Estimates, from a fitted model

# ML-estimated Debye temperature [K]; ML-estimated enthalpy of formation [eV/atom]; ML-estimated linear thermal expansion coefficient [ppm/K]; ML-estimated melting point [kelvin]
cadmium manganese telluride Cd0.32Mn0.68Te is 160 -0.51 5.5 1262
ytterbium cobalt carbide YbCo3C is 350 -0.26 11 1531
tetragonal intermetallic Be12Nb (I4/mmm) is 980 -0.16 9 1975
tetragonal Rh2GdB2Si (I4/mmm) is 390 -0.79 8.0 1896
cadmium silver chloride CdAg2Cl4 is 140 -0.95 25 653
CrTe3 (chromium tritelluride) is 180 -0.27 14 1044
intermetallic Nb8.8Co4.2 is 350 -0.13 9 1723
intermetallic EuCu13 is 310 -0.06 16 1272
CoBi2Ir is 210 0.01 12 1197
Sr2CuTe0.84W0.16O6 is 390 -2.22 11 1730
intermetallic Hf0.9Ta0.1 is 190 -0.05 7.1 2186
Ba2Mg3As2O2 is 330 -1.91 14 1813
SeGe2 is 240 -0.19 15 883
IF3 (iodine(III) fluoride) is 170 -1.33 35 355
LaCu0.9215Ca0.0485Sb2 is 240 -0.81 16 1472
strontium gallium aluminum germanide SrGa0.3Al0.7Ge is 280 -0.55 15 1325